Calculated results with some random noise added

With approximate HSE06, we obtain for the W_Hf substitutional defect as a nearest neighbour of a single Ba atom replacing Hf in monoclinic HfO2 (space group P21/c) (remark: the host may rearrange around Ba_Hf(0)) a charge-neutral pair binding energy of 4.49 eV.
With approximate HSE06, we obtain for a complex of rhenium substituting for molybdenum and interstitial hydrogen in bulk 2H-MoS2 (remark: the donor level of Re_Mo is probably too deep) a pair binding energy at total charge 0 of 0.63 eV.
Calculations on Si at an Al site next to Zn substituting for Al in wurtzite AlN with approximate HSE06 yield a binding energy of the pair in charge state 0 of 0.6 eV.
With approximate HSE06, we obtain for Cd replacing a Ga atom beside Cd on the Ga site in wurtzite GaN a binding energy (positive if they attract) (Fermi level at the valence band's top) of 0.3 eV.
Calculations on the nearest-neighbour configuration of Cu occupying one Ga site and an empty As lattice site in zinc-blende GaAs with approximate HSE06 (remark: the host may rearrange around Cu_Ga–v_As(-3); v_As can rearrange into a lower defect) yield a stabilization energy of the pair in Cu_Ga(-2) + v_As(-1) → Cu_Ga–v_As(-3) of 0.33 eV.
With approximate HSE06, we obtain for a C atom occupying an O site next to a vacant O site in β-Ga2O3 (remark: the host may rearrange around C_O–v_O(+4); the host may rearrange around C_O(+2)) an energy gain upon C_O(+2) + v_O(+2) → C_O–v_O(+4) of -0.61 eV.
With approximate HSE06, we obtain for substitutional C on the Si site with the H interstitial as its nearest neighbour in quartz (SiO2) (space group P3221) an energy released by the reaction C_Si(0) + H_i(+1) → C_Si–H_i(+1) of 1 eV.
Calculations on C in place of one O atom paired with Hf at an Al site in α-Al2O3 with approximate HSE06 yield an association energy for C_O(-1) + Hf_Al(+1) → C_O–Hf_Al(0) of 1.49 eV.
Calculations on the first-neighbour pair formed by a single N vacancy and the Ti-on-Si substitution in beta-Si3N4 (space group P63/m) with approximate HSE06 yield a fixed-charge binding energy (q = 0) of 2.2 eV.
Calculations on the Ga-on-Hf substitution adjacent to the Al-on-Zr substitution in Hf0.5Zr0.5O2 in hafnia's polar orthorhombic form, with Hf and Zr in alternate (001) planes with approximate HSE06 (remark: some electrons of Al_Zr–Ga_Hf(-4) may be the host's own; the host may rearrange around Al_Zr–Ga_Hf(-4); some electrons of Ga_Hf(-3) may be the host's own; the host may rearrange around Ga_Hf(-3)) yield a binding energy of the complex formed via Al_Zr(-1) + Ga_Hf(-3) → Al_Zr–Ga_Hf(-4) of 0.02 eV.
Calculations on the nearest-neighbour pair of the Si monovacancy and an empty C lattice site in 4H-SiC (space group P63mc) with approximate HSE06 (remark: v_Si can rearrange into a lower defect) yield a binding energy (positive if they attract) (v_C(+2) + v_Si(-1) → v_C–v_Si(+1)) of 3.16 eV.
With approximate HSE06, we obtain for the Ti_In-O_i pair in bixbyite In2O3 (space group Ia-3) a pair binding energy for a Fermi level at the conduction band's bottom of 1.13 eV.